At the ML-DFT-r2SCAN level, Al2CuPt4Mg (R-3m, #166) shows a plasma frequency of 6.79 eV. At the ML-DFT-r2SCAN level, V7Zn3Co6Ni2Au2 (C2/m) shows a plasma frequency of 2.08 eV. According to ML-DFT-r2SCAN, CrMoWTa (Cm, #8) has a plasma frequency of 5.83 eV. At the ML-DFT-r2SCAN level, Co6Er2As (Fm-3m, #225) shows a plasma energy in r2SCAN of 2.43 eV.